Fe$_{7}$Ga(PO$_{4}$)$_{8}$ (space group #1) | ML-r²SCAN+U | clamped-ion dielectric permittivity ε(∞) 2.6
Ca$_{2}$NiF$_{6}$ (space group #147) | ML-r²SCAN+U and HSE06 | clamped-ion dielectric permittivity ε(∞) 2.3
GaSeF (space group #62) | ML-r2SCAN | r2SCAN high-frequency relative permittivity 4.4
LuGaTeO$_{6}$ (space group #149) | ML-r2SCAN | clamped-ion dielectric permittivity ε(∞) 3.7
dicalcium ruthenate (space group #62) | ML-r2SCAN | r2SCAN high-frequency relative permittivity 4.6
Cr$_{2}$CuIrW$_{2}$O$_{14}$ (space group #2) | ML-r2SCAN | clamped-ion dielectric permittivity ε(∞) 10
ZnTa$_{2}$S$_{6}$ (space group #150) | ML-HSE06 | clamped-ion dielectric permittivity ε(∞) 10
cesium tetrafluoroaurate(III) (space group #15) | ML-r²SCAN and r²SCAN+rVV10 | clamped-ion dielectric permittivity ε(∞) 2.4
garnet-type Li$_{3}$Lu$_{3}$Te$_{2}$O$_{12}$ | ML-r2SCAN | r2SCAN high-frequency relative permittivity 3.6
Fe2RhO3(BO3) (space group Pm) | ML-r²SCAN+U and HSE06 | clamped-ion dielectric permittivity ε(∞) 5.5
magnesium metavanadate (space group #147) | ML-r2SCAN | r2SCAN high-frequency relative permittivity 5.4
Na$_{3}$Ca$_{3}$AlSb$_{4}$ (space group #186) | ML-r²SCAN+rVV10 and HSE06 | clamped-ion dielectric permittivity ε(∞) 7.9
thallium bismuth diselenide (space group #2) | ML-r²SCAN and r²SCAN+rVV10 | clamped-ion dielectric permittivity ε(∞) 14
CsLiZrS$_{3}$ (space group #63) | ML-HSE06 | clamped-ion dielectric permittivity ε(∞) 5.1
Zn2HfGeO6 (space group R3) | ML-r²SCAN and r²SCAN+rVV10 | clamped-ion dielectric permittivity ε(∞) 4.3
Mn$_{2}$HfO$_{7}$ (space group #205) | ML-PBEsol+U | clamped-ion dielectric permittivity ε(∞) 4.8
CsSiI3 (space group R3m) | ML-r2SCAN | clamped-ion dielectric permittivity ε(∞) 6.6
Cd$_{15}$GePtI$_{24}$Cl$_{6}$ (space group #10) | ML-r2SCAN | r2SCAN high-frequency relative permittivity 4.8
Y$_{2}$MgAl$_{4}$HfO$_{12}$ (space group #6) | ML-HSE06 | clamped-ion dielectric permittivity ε(∞) 3.6
Sr$_{15}$Ca$_{5}$As$_{6}$P$_{4}$O$_{5}$ (space group #123) | ML-HSE06 | clamped-ion dielectric permittivity ε(∞) 6.3
Y$_{7}$PtI$_{12}$ (space group #148) | ML-r²SCAN and r²SCAN+rVV10 | clamped-ion dielectric permittivity ε(∞) 7.5
LaAlS$_{3}$ (space group #14) | ML-r²SCAN and r²SCAN+rVV10 | clamped-ion dielectric permittivity ε(∞) 5.6
FrNiCl$_{3}$ (space group #194) | ML-r²SCAN+U+rVV10 and HSE06 | clamped-ion dielectric permittivity ε(∞) 3.1
Be$_{4}$PoTe$_{3}$ (space group #4) | ML-r²SCAN and r²SCAN+rVV10 | clamped-ion dielectric permittivity ε(∞) 7.4
LaYSb$_{2}$Se$_{6}$ (space group #13) | ML-HSE06 | clamped-ion dielectric permittivity ε(∞) 10
scandium zirconate (space group #2) | ML-r²SCAN+U and HSE06 | clamped-ion dielectric permittivity ε(∞) 4.3
MgZnO2 (space group I-42d) | ML-r2SCAN | r2SCAN high-frequency relative permittivity 3.4
Na$_{8}$GeO$_{6}$ (space group #4) | ML-r2SCAN | clamped-ion dielectric permittivity ε(∞) 2.7
FrLi$_{2}$Ga$_{3}$Se$_{6}$ (space group #102) | ML-r²SCANh | clamped-ion dielectric permittivity ε(∞) 4.8
perovskite-type AgTiO$_{2}$F | ML-r2SCAN | r2SCAN high-frequency relative permittivity 6.1
DyCuPbW$_{2}$Se$_{9}$O$_{3}$ (space group #113) | ML-HSE06 | clamped-ion dielectric permittivity ε(∞) 6.9
Sr3W2O9 (space group C2) | ML-r2SCAN | r2SCAN high-frequency relative permittivity 4.1